Task: estimate the ML-r2SCAN result for the (01-15) surface plane of RuPd3O8 (R-3m).
Answer: ionization energy 6.05 eV

Task: estimate the ML-r2SCAN+rVV10 result for the (10-10) surface plane of ordered BaSe0.5S0.5 (P63/mmc).
Answer: ionization energy 4.42 eV

Task: estimate the ML-r2SCAN result for the (010) surface plane of K2TeSe2 (Cmc21).
Answer: ionization energy 3.85 eV

Q: What does ML-r2SCAN give for the (110) surface plane of SnLi2Cs2O4 (P-1)?
A: The ionization energy is 3.57 eV.

Task: estimate the ML-r2SCAN+rVV10 result for the (0001) surface plane of F2GeS4 (R-3m).
Answer: ionization energy 6.87 eV

Q: What does ML-r2SCAN+rVV10 give for the (11-20) surface plane of Hf7CaSrO16 (R3)?
A: The ionization energy is 6.07 eV.

Task: estimate the ML-r2SCAN+rVV10 result for the (100) surface plane of TaLi3Se4 (Pna21).
Answer: ionization energy 5.88 eV

Q: What does ML-r2SCAN give for the (010) surface plane of PTeN (Cc)?
A: The ionization energy is 5.53 eV.

Q: What does ML-r2SCAN give for the (01-1) surface plane of PdK4P2S8 (P-1)?
A: The ionization energy is 4.67 eV.

Q: What does ML-r2SCAN give for the (110) surface plane of AgBSe2 (C2/m)?
A: The ionization energy is 5.47 eV.

Task: estimate the ML-r2SCAN+rVV10 result for the (100) surface plane of CVO4 (P21).
Answer: ionization energy 6.81 eV

Q: What does ML-r2SCAN+D4 give for the (100) surface of ScGeS3 (P21/c)?
A: The ionization energy is 6.22 eV.

Q: What does ML-r2SCAN+rVV10 give for the (010) surface plane of Ga2TeSe2 (Cc)?
A: The ionization energy is 5.52 eV.

Task: estimate the ML-r2SCAN result for the (100) surface plane of Ho2GeB2O8 (Pbcn) (remark: 4f levels left out).
Answer: ionization energy 7.01 eV

Q: What does ML-r2SCAN+U give for the (001) surface of C14H10N2O2 (P-1)?
A: The ionization energy is 5.51 eV.

Q: What does ML-r2SCAN give for the (2-1-12) surface of Ni6La2O9 (P-31m)?
A: The ionization energy is 4.11 eV.

Q: What does ML-r2SCAN+rVV10 give for the (112) surface plane of Th2SrSe5 (P21/c)?
A: The ionization energy is 5.52 eV.

Q: What does ML-r2SCAN give for the (10-14) surface plane of ordered GeTe0.5Se0.5 (R-3m)?
A: The ionization energy is 4.35 eV.

Q: What does ML-r2SCAN give for the (010) surface plane of BeAg2GeSe3S (Pmn21)?
A: The ionization energy is 5.28 eV.

Q: What does ML-r2SCAN give for the (010) surface plane of Al2GaCuLi2Si6N12 (Pc)?
A: The ionization energy is 4.38 eV.

Q: What does ML-r2SCAN+rVV10 give for the (101) surface plane of SnZrS3 (Pnma)?
A: The ionization energy is 5.30 eV.

Task: estimate the ML-r2SCAN result for the (101) surface plane of ZnSi2O5 (Pnna).
Answer: ionization energy 7.20 eV

Q: What does ML-r2SCAN give for the (110) surface plane of cadmium silicon diarsenide (I-42d)?
A: The ionization energy is 5.41 eV.

Q: What does ML-r2SCAN give for the (100) surface plane of Fe4TiSi3 (P4/mmm)?
A: The ionization energy is 4.45 eV.

Q: What does ML-r2SCAN give for the (112) surface plane of zinc(II) oxide (I-4m2)?
A: The ionization energy is 5.97 eV.

Q: What does ML-r2SCAN give for the (01-12) surface plane of Ca6P3N (R-3)?
A: The ionization energy is 3.46 eV.

Task: estimate the ML-r2SCAN result for the (01-12) surface plane of HfCa4O6 (R-3c).
Answer: ionization energy 4.07 eV

Q: What does ML-r2SCAN+rVV10 give for the (110) surface plane of Al2GeCl8 (C2/m)?
A: The ionization energy is 7.65 eV.

Task: estimate the ML-r2SCAN result for the (100) surface plane of boric oxide (Pnma).
Answer: ionization energy 8.68 eV

Q: What does ML-r2SCAN give for the (121) surface plane of SnPb3S8 (Immm)?
A: The ionization energy is 5.57 eV.

Q: What does ML-r2SCAN give for the (011) surface plane of Cd2NaF5 (Cmcm)?
A: The ionization energy is 7.88 eV.

Q: What does ML-r2SCAN give for the (201) surface plane of ordered Ta0.5Nb0.5O2 (C2/m)?
A: The ionization energy is 4.36 eV.